Surrogate-model predictions

Task: estimate the ML-estimated r2SCAN+rVV10 result for PtCoO2(11−20) (delafossite type) with a Cd(0001) overlayer (remark: this method has passed no lab check, and failed one on pairs that react).
Answer: work of interfacial separation per unit area 1.79 J/m^2

Task: estimate the ML-estimated r2SCAN+rVV10 result for a TaB(010)/NiSi2(111) junction.
Answer: interface separation energy 4.41 J/m^2

Task: estimate the ML-estimated r2SCAN+rVV10 result for a TiB2(10-11)/CaTi2O4(010) junction.
Answer: interface separation energy 2.12 J/m^2

Q: What does ML-estimated r2SCAN+rVV10 give for P-3m1 SiTe2(0001) on Fm-3m SrO(100) (remark: this method failed a lab check: work of separation)?
A: The interface separation energy is 0.43 J/m^2.

Task: estimate the ML-estimated r2SCAN+rVV10 result for a MnAs(10-11)/Pd(100) junction.
Answer: interface separation energy 3.19 J/m^2

Q: What does ML-estimated r2SCAN+rVV10 give for F-43m GaAs(111)B on R-3 CaMgC2O6(10-14)?
A: The interface separation energy is 0.39 J/m^2.

Task: estimate the ML-estimated r2SCAN+rVV10 result for a TaMoN(001)/NbAu2(10-11) junction.
Answer: interface separation energy 2.06 J/m^2

Q: What does ML-estimated r2SCAN+rVV10 give for a Ta2B(001)/PtAs2(100) junction (remark: this method failed a lab check: work of separation)?
A: The interface separation energy is 3.9 J/m^2.